Q: What does ML-r²SCAN give for Ti2Rh6P (Fm-3m)?
A: The bulk modulus K is 246 GPa.

Task: estimate the ML-r²SCAN result for Mn3MoGa2C2 (P3m1).
Answer: bulk modulus K 157 GPa

Q: What does ML-r²SCAN give for orthorhombic Fe47Ga16Bi (Fmm2)?
A: The bulk modulus K is 148 GPa.

Q: What does ML-r²SCAN give for rhombohedral Sc4IrZnGa2 (R-3m)?
A: The bulk modulus K is 103 GPa.

Q: What does ML-r²SCAN give for Sc16AgNi47 (R3c)?
A: The bulk modulus K is 163 GPa.

Task: estimate the ML-r2SCAN+rVV10 result for NdTaO4 (P2/c).
Answer: bulk modulus K 163 GPa

Q: What does ML-r2SCAN+rVV10 give for orthorhombic K2Rh3Te4 (Fmmm)?
A: The bulk modulus K is 27.0 GPa.

Task: estimate the ML-PBEsol result for eta-carbide Mo4Co2C.
Answer: bulk modulus K 304 GPa